Estimates, from a fitted model

For each compound: ML-estimated room-temperature thermal conductivity [W/(m K)]; ML-estimated bulk modulus K [GPa]; ML-estimated average volume per atom [Å³ per atom]; ML-estimated melting point T_m [K]; ML-estimated Debye θ [K]
Mg(BiSe2)2 = 0.91 45 26.9 1109 192
aluminum thallium telluride (AlTlTe$_3$) = 0.53 22 33.0 856 144
silver arsenide (AgAs$_2$) (space group Pnnm) = 3.41 65 21.0 858 217
As2 O9 Tl6 Y2 = 1.11 38 18.83 1039 185
Ti$_5$Si$_{2.04}$Al$_{0.96}$ = 10.5 130 15.80 2112 557
Rb3Se4 = 0.67 17 34.8 713 159
Ce1 O1 S2 Sb1 = 0.91 68 21.3 1413 256
Ga$_{0.65}$B$_{0.35}$N = 20.8 230 9.75 1824 745